Machine-learning estimates, not calculations

## monoclinic HfO2 (P2_1/c, monoclinic), (Si_O–O_i) defect complex
estimated HSE06 results
association energy (positive means attraction) for (Si_O–O_i)′′ formed from Si_O^× + O_i′′: 1.71 eV

## anatase TiO2 (I4_1/amd, tetragonal), (Mg_Ti–Si_Ti) defect complex
ML-estimated HSE06 results
association energy (positive means attraction) for neutral pair from neutral constituents: 0.6 eV